Surrogate-model predictions

{"formula": "monoclinic HfO2", "sg": "P21/c", "case": "F on O's site next to Nb on Hf's site", "xc": "surrogate DFT-HSE06", "Eb (isolated defects minus complex) for (F_O-Nb_Hf)^{0} formed from F_O^{+} + Nb_Hf^{-} [eV]": 0.44}
{"formula": "quartz (silica)", "sg": "P3_221, trigonal", "case": "Hf_Si-S_O pair", "xc": "ML-DFT-HSE06", "Eb (isolated defects minus complex) for EF at the CBM [eV]": 1.11}
{"formula": "wurtzite aluminum nitride", "sg": "P6_3mc, hexagonal", "case": "Re_Al-Si_N pair", "xc": "surrogate DFT-HSE06", "Eb (isolated defects minus complex) for neutral pair from neutral constituents [eV]": 2.64}
{"formula": "4H-silicon carbide", "case": "interstitial chromium diffusion, +3 charge state", "xc": "ML-estimated DFT-HSE06", "migration barrier [eV]": 3.03}
{"formula": "zinc blende aluminum arsenide", "case": "interstitial zinc diffusion, +2 charge state", "xc": "ML-DFT-r2SCAN", "migration barrier [eV]": 0.53}
{"formula": "beta-gallium(III) oxide", "case": "C_O-Ge_Ga pair", "xc": "ML-predicted DFT-HSE06", "Eb (isolated defects minus complex) for Fermi level at the host's own trapped hole's level [eV]": -1.34}
{"formula": "diamond cubic Si", "sg": "Fd-3m", "case": "Te on Si's site next to interstitial Co", "xc": "ML-predicted DFT-HSE06", "remark": "shallow levels aren't counted", "E(+/2+) - E_VBM [eV]": 0.33}
{"formula": "rutile tin dioxide", "sg": "P4_2/mnm, tetragonal", "case": "Ag_Sn-S_O pair", "xc": "surrogate DFT-HSE06", "remark": "shallow levels aren't counted", "E(+/2+) - E_VBM [eV]": 1.51}
{"formula": "zircon-type hafnium silicate", "case": "Sr_Si-Y_Hf pair", "xc": "ML-predicted DFT-HSE06", "remark": "shallow levels aren't counted", "E(+/2+) - E_VBM [eV]": 0.35}
{"formula": "MgO", "sg": "Fm-3m", "case": "Ag on Mg's site next to Ti on Mg's site", "xc": "ML-DFT-HSE06", "remark": "shallow levels aren't counted", "E(−/0) - E_VBM [eV]": 5.39}
{"formula": "α-calcium fluoride", "case": "Cu_i-Li_i pair", "xc": "ML-DFT-HSE06", "remark": "shallow levels aren't counted", "E(0/2+) - E_VBM [eV]": 7.16}
{"formula": "bixbyite In2O3", "sg": "Ia-3", "case": "Re on In's site next to interstitial Cu", "xc": "ML-predicted DFT-HSE06", "remark": "shallow levels aren't counted", "E(3+/4+) - E_VBM [eV]": 1.38}
{"formula": "wurtzite gallium nitride", "case": "As_N-Re_Ga pair", "xc": "ML-predicted DFT-HSE06", "Eb (isolated defects minus complex) for (As_N-Re_Ga)^{+} formed from As_N^{0} + Re_Ga^{+} [eV]": 0.56}
{"formula": "m-zirconium dioxide", "case": "Ge_Zr-Si_O pair", "xc": "ML-DFT-HSE06", "Eb (isolated defects minus complex) for neutral pair from neutral constituents [eV]": 2.3}
{"formula": "rhombohedral perovskite LAO", "case": "As_O-F_O pair", "xc": "ML-predicted DFT-HSE06", "remark": "shallow levels aren't counted", "E(+/2+) - E_VBM [eV]": 2.1}
{"formula": "wurtzite beryllium oxide", "case": "interstitial barium diffusion, +2 charge state", "xc": "ML-predicted DFT-r2SCAN", "migration barrier [eV]": 1.69}
{"formula": "zinc blende indium phosphide", "sg": "F-43m, cubic", "case": "W_In-Na_i pair", "xc": "surrogate DFT-HSE06", "Eb (isolated defects minus complex) for (W_In-Na_i)^{2+} formed from W_In^{+} + Na_i^{+} [eV]": -0.14}
{"formula": "germanium-I", "case": "B_Ge-F_i pair", "xc": "estimated DFT-HSE06", "Eb (isolated defects minus complex) for (B_Ge-F_i)^{0} formed from B_Ge^{-} + F_i^{+} [eV]": 0.72}
{"formula": "alpha-Al2O3", "sg": "R-3c", "case": "Ge on Al's site next to Li on Al's site", "xc": "surrogate DFT-HSE06", "remark": "shallow levels aren't counted", "E(3−/−) - E_VBM [eV]": 6.52}
{"formula": "quartz-type germania", "case": "C_O-Zn_Ge pair", "xc": "ML-estimated DFT-HSE06", "Eb (isolated defects minus complex) for neutral pair from neutral constituents [eV]": 4.33}
{"formula": "cuprite copper(I) oxide", "case": "interstitial antimony diffusion, +3 charge state", "xc": "ML-DFT-HSE06", "migration barrier [eV]": 0.84}
{"formula": "YF3", "sg": "Pnma", "case": "Br migration by the interstitial mechanism, orthorhombic, charge +1", "xc": "ML-predicted DFT-r2SCAN", "migration barrier [eV]": 0.88}
{"formula": "cubic diamond (carbon)", "case": "Si_C-C_i pair", "xc": "ML-DFT-HSE06", "remark": "shallow levels aren't counted", "E(−/0) - E_VBM [eV]": 3.33}
{"formula": "bixbyite yttria", "case": "Mg_Y-N_O pair", "xc": "ML-DFT-HSE06", "Eb (isolated defects minus complex) for (Mg_Y-N_O)^{3+} formed from Mg_Y^{-} + N_O^{4+} [eV]": 2.55}
{"formula": "Si2N2O", "sg": "Cmc21", "case": "B on Si's site next to P on N's site", "xc": "surrogate DFT-HSE06", "Eb (isolated defects minus complex) for (B_Si-P_N)^{-} formed from B_Si^{-} + P_N^{0} [eV]": 0.59}
{"formula": "tetragonal STO", "case": "Cu_Sr-Cu_Ti pair", "xc": "surrogate DFT-HSE06", "Eb (isolated defects minus complex) for (Cu_Sr-Cu_Ti)^{2+} formed from Cu_Sr^{+} + Cu_Ti^{+} [eV]": 0.63}
{"formula": "h-BN", "sg": "P6_3/mmc, hexagonal", "case": "substitutional Zn on the B site complexed with a B-on-N antisite", "xc": "estimated DFT-HSE06", "Eb (isolated defects minus complex) for (B_N-Zn_B)^{-} formed from B_N^{0} + Zn_B^{-} [eV]": 0.66}
{"formula": "hexagonal lanthana", "sg": "P-3m1, trigonal", "case": "Al_La-In_La pair", "xc": "ML-DFT-HSE06", "Eb (isolated defects minus complex) for (Al_La-In_La)^{0} formed from Al_La^{0} + In_La^{0} [eV]": 0.23}
{"formula": "zinc blende ZnTe", "case": "As_Zn-O_Te pair", "xc": "ML-estimated DFT-HSE06", "Eb (isolated defects minus complex) for EF at the CBM [eV]": 0.49}